Estimated by a model fitted to DFT

formula & functional & remark & interfacial work of separation [J/m²] \\
\hline
I41/amd Sn(100) on Immm CsS(011) & ML-estimated r2SCAN+rVV10 & this method failed a lab check: work of separation & 0.3 \\
Nb(110)/diamond-type C(111) interface & ML-estimated r2SCAN+rVV10 & this method failed its lab check & 3 \\
HoHg(100) [Pm$\bar{3}$m] covered by BaMoO$_{3}$(110) [Pm$\bar{3}$m] & ML-estimated r2SCAN+rVV10 & - & 2.8 \\
Cs$_{2}$P$_{3}$(001) [Fmmm] covered by FePt(100) [P4/mmm] & ML-estimated r2SCAN+rVV10 & this method failed a lab check: work of separation & 0.4 \\
Ta$_{2}$B(001) [I4/mcm] covered by V(100) [Im$\bar{3}$m] & ML-estimated r2SCAN+rVV10 & - & 5.4 \\
C2/m Gd3BiO3(100) on F-43m ZnS(100) & ML-estimated r2SCAN+rVV10 & - & 1.1 \\
Sr$_{3}$SiO(010) [Pnma] covered by CdO(100) [Fm$\bar{3}$m] & ML-estimated r2SCAN+rVV10 & - & 1.3 \\
P4/mmm BaNb4O6(001) on Fd-3m YIr2(110) & ML-estimated r2SCAN+rVV10 & - & 1.9 \\
HoHg(100) [Pm$\bar{3}$m] covered by Ta$_{3}$S$_{2}$(010) [Aem2] & ML-estimated r2SCAN+rVV10 & - & 2.2 \\
InTe(100) [Fm$\bar{3}$m] covered by ZrNi$_{3}$(0001) [P6$_{3}$/mmc] & ML-estimated r2SCAN+rVV10 & - & 1.9 \\
W(110)/Al$_{2}$SiO$_{5}$(101) interface & ML-estimated r2SCAN+rVV10 & this method failed a lab check: a work of adhesion's change between two substrates & 1.4 \\
P63/mmc Ho(10-11) on Fd-3m LaMg2(110) & ML-estimated r2SCAN+rVV10 & - & 2 \\
PbSe(110) [Fm$\bar{3}$m] covered by InOF(101) [Fddd] & ML-estimated r2SCAN+rVV10 & - & 0.8 \\
NbGe$_{2}$(10$\bar{1}$1) [P6$_{2}$22] covered by Li(110) [Im$\bar{3}$m] & ML-estimated r2SCAN+rVV10 & - & 2 \\
Fm-3m Ag(111) on P4/mbm Hf3Ge2(110) & ML-estimated r2SCAN+rVV10 & - & 2.7 \\
AlSb(100) [F$\bar{4}$3m] covered by ZrB$_{2}$(10$\bar{1}$1) [P6/mmm] & ML-estimated r2SCAN+rVV10 & this method failed a lab check: work of separation & 1.9 \\
La$_{2}$O$_{3}$(0001) [P$\bar{3}$m1] covered by SrTl(111) [Pm$\bar{3}$m] & ML-estimated r2SCAN+rVV10 & this method failed a lab check: work of separation & 0.7 \\
Pb(111)/V-terminated VB$_{2}$(0001) interface & ML-estimated r2SCAN+rVV10 & this method has passed no lab check, and failed one on pairs that react & 2.8 \\
Fm-3m YSe(100) on Immm CsS(101) & ML-estimated r2SCAN+rVV10 & this method failed a lab check: work of separation & 0.7 \\
CaSe(100) [Fm$\bar{3}$m] covered by Pt$_{2}$Si(101) [I4/mmm] & ML-estimated r2SCAN+rVV10 & this method failed a lab check: work of separation & 1 \\
Ag(001)/baddeleyite-type ZrO$_{2}$(001) interface & ML-estimated r2SCAN+rVV10 & this method failed a lab check: a work of adhesion's change between two substrates & 0.8 \\
I-4m2 KGa3(112) on Fm-3m KCl(100) & ML-estimated r2SCAN+rVV10 & - & 0.3 \\
TaN(100) [Fm$\bar{3}$m] covered by Zr(10$\bar{1}$1) [P6$_{3}$/mmc] & ML-estimated r2SCAN+rVV10 & - & 3.8 \\
Fm-3m K2SiF6(110) on R-3 CaSnO3(10-14) & ML-estimated r2SCAN+rVV10 & - & 0.9 \\
MoS$_{2}$(0001) [R3m] covered by Tc(0001) [P6$_{3}$/mmc] & ML-estimated r2SCAN+rVV10 & this method failed a lab check: work of separation & 1.6 \\
Cs$_{2}$SnCl$_{6}$(110) [Fm$\bar{3}$m] covered by Fe$_{3}$Al$_{2}$Si$_{4}$(010) [Cmcm] & ML-estimated r2SCAN+rVV10 & this method failed a lab check: work of separation & 1.3 \\
Cu$_{2}$GeTe$_{3}$(101) [Imm2] covered by Nb$_{3}$Pt(100) [Pm$\bar{3}$n] & ML-estimated r2SCAN+rVV10 & - & 3.2 \\
NiSi(001) [Pnma] covered by Co$_{2}$FeAl(111) [Fm$\bar{3}$m] & ML-estimated r2SCAN+rVV10 & - & 4.4 \\
FeAl$_{3}$Si$_{2}$(001) [Pbcn] covered by CuSe$_{2}$(101) [Pnnm] & ML-estimated r2SCAN+rVV10 & - & 2.5 \\
TiSi$_{2}$(010) [Fddd] covered by MgAu(100) [Pm$\bar{3}$m] & ML-estimated r2SCAN+rVV10 & - & 2.3 \\
Ca$_{3}$PN(100) [Pm$\bar{3}$m] covered by Pt(111) [Fm$\bar{3}$m] & ML-estimated r2SCAN+rVV10 & this method failed a lab check: work of separation & 2.4 \\
Ti$_{3}$AlC(111) [Pm$\bar{3}$m] covered by NiMnSb(100) [F$\bar{4}$3m] & ML-estimated r2SCAN+rVV10 & - & 3.6 \\